ordered Zr0.125Hf0.875O2 [P2/m, no. 10] (temperature: 300) was studied in ML-r2SCAN meta-GGA, where its directionally averaged lattice thermal conductivity κl at room temperature for a monoisotopic composition (Peierls–Boltzmann equation, r2SCAN) equals 11.9 W/m·K.
Within an ML model of a dielectric-dependent hybrid + SOC, LaGaO3/KNb0.25Sb0.75O3 on La0.5Y0.5ScO3(001) (remark: this method failed a lab check) is found to have a conduction band lineup (KNb0.25Sb0.75O3 measured from LaGaO3) of -2.93 eV.
Within ML-r²SCAN+rVV10, monolayer TiS3 on Y(0001) is found to have a Wad (unrelaxed) of 6.11 J/m^2.
A pair of Fe_Si and Si_Fe antisite defects in FeLa2Si2 [C2/m, no. 12] (charge: 0) was studied in ML-r2SCAN meta-GGA, where its close anti-site pair energy equals 1.58 eV.
Within ML-r2SCAN meta-GGA, Tm4Cr7P6 [Im-3m] is found to have a rigidity modulus of 82 GPa.
a-Hf22.7Nb7.8Bi1.9O67.6 was studied in ML-r²SCAN+rVV10 (remark: a learned potential made the glass), where its mass density (ρ) equals 8.14 g/cc.
GaAs/Al0.375Ga0.625As0.8125Sb0.1875 on In0.375Al0.625As(001) was studied in ML-HSE06 + SOC (remark: this method failed a lab check), where its conduction band lineup (Al0.375Ga0.625As0.8125Sb0.1875 measured from GaAs) equals 0.36 eV.
a-YSbSe (atomic ratio Y:Sb:Se = 59:22:19) was studied in ML-r²SCAN+rVV10 (remark: a learned potential made the glass), where its modulus of elasticity in tension equals 60 GPa.